Approximate values: calculated results with some random noise added.

Here the p-type barrier height for a cubic HfN (100) contact to hexagonal AlN (10-10) (remark: this method failed a lab check: a barrier's change between two metals on one substrate) is given by approximate r2SCAN+rVV10 with HSE06 band edges as about 2.64 eV.
In the approximate r2SCAN with HSE06 band edges description of a Na/Cd2SeTe (001) Schottky contact (remark: this method failed a lab check: a barrier's change between two contacts on one III–V crystal; this method failed a lab check: a barrier's change between two nitrides or other such compounds on Si or Ge), the p-type barrier height is 1.52 eV.
We report the approximate r2SCAN with HSE06 band edges p-type barrier height for TaV2 on 4H-SiC(000-1) (remark: this method failed its lab check) as about 1.9 eV.
According to approximate r2SCAN+rVV10 with HSE06 band edges, the p-type barrier height for monolayer SnS on Pd(111) (remark: this method failed a lab check: a barrier's change between two contacts, against spectra) equals 1.12 eV.
The table lists the approximate r2SCAN+rVV10 with HSE06 band edges p-type barrier height for a tetragonal Hf2Ge (112) contact to tetragonal Sr3SiO5 (110) (remark: this method failed a lab check: a barrier's change between two metals on one substrate) as about 3.30 eV.
In the approximate r2SCAN with HSE06 band edges description of Ti3Hf on amorphous ZrO2 (remark: a learned potential made the glass; doubtful), the p-type barrier height is about 3.9 eV.
Note on Ca on ZnTe(001) (remark: this method failed a lab check: a barrier's change between two contacts on one III–V crystal; this method failed a lab check: a barrier's change between two nitrides or other such compounds on Si or Ge): p-type barrier height with approximate r2SCAN with HSE06 band edges is 1.5 eV.
At the approximate r2SCAN with HSE06 band edges level, the p-type barrier height for a TaPd3/ZnO (0001) Schottky contact (remark: this method failed its lab check) is about 2.93 eV.
For a NiAl/Si (111) Schottky contact (remark: this method failed its lab check), approximate r2SCAN with HSE06 band edges gives the p-type barrier height as 0.5 eV.
As for a film of crystalline Pt3Au on a-HfSiO4 (remark: a learned potential made the glass; doubtful), the p-type barrier height with approximate r2SCAN with HSE06 band edges comes out at about 3.31 eV.
According to approximate r2SCAN with HSE06 band edges, the p-type barrier height for PtZn on AlGaN2(0001) (remark: this method failed its lab check) equals 1.68 eV.
Note on NbH2 on AlN(0001) (remark: this method failed its lab check): p-type barrier height with approximate r2SCAN with HSE06 band edges is about 4.67 eV.
